Surrogate-model predictions

ilmenite-structured ZnTiO$_{3}$(10$\bar{1}$4) covered by NiAl(110) by surrogate r2SCAN+rVV10 (remark: this method failed a lab check: a work of adhesion's change between two substrates) -> separation work 1.71 J/m^2